Surrogate-model predictions:

With ML-r2SCAN+rVV10, we obtain for the R-3m B6As(01-12)/I4/mmm Na2HgO2(110) interface (remark: this method failed a lab check) a work of interfacial separation of 2.5 J/m^2.